formula; space group; functional; reflectance (450 nm) [%]
rhombohedral SnAs3; R-3m, No. 166; ML-r2SCAN; 50
tetragonal CaIr2Ga2B; P4/mmm, No. 123; ML-r2SCAN; 38